Formula & Space group & Method & Lowest plasma frequency [eV] \\
\hline
monoclinic Al10Er3Y7Si3 & C2/m & ML-r2SCAN & 1.98 \\
La2Ru3Si5 & P4/mnc & ML-r2SCAN & 1.37 \\
trigonal CrNiBaAs3 & P-3m1 & ML-r2SCAN & 1.33 \\
Ti5V5Sb4Rh & P63/mcm & ML-r2SCAN & 1.40 \\
orthorhombic Hf4ZrSi4Mo & Cmcm & ML-r2SCAN & 2.43 \\
orthorhombic Ni3W2B5 & Imm2 & ML-r2SCAN & 2.59 \\
rhombohedral WIr6Nb4Ti2Ta17 & R3m & ML-r2SCAN & 2.64 \\
tetragonal Pd4Sr & I4/mmm & ML-r2SCAN & 2.90 \\
hexagonal ZnPrGe & P63/mmc & ML-r2SCAN & 2.07 \\
monoclinic CoMnP & P21/c & ML-r2SCAN & 1.63 \\
triclinic Pd6ScMgSr8 & P-1 & ML-r2SCAN & 1.86 \\
Mg2NiAu4 & I4/mmm & ML-r2SCAN & 3.52 \\
SrAgAl4 & Cmcm & ML-r2SCAN & 3.50 \\
orthorhombic IrRhSr2Ge2 & Ibam & ML-r2SCAN+rVV10 & 2.67 \\
monoclinic Ba2C & C2/m & ML-r2SCAN & 1.21 \\
tetragonal Pt4Pd4Te & I4/mmm & ML-r2SCAN & 4.57 \\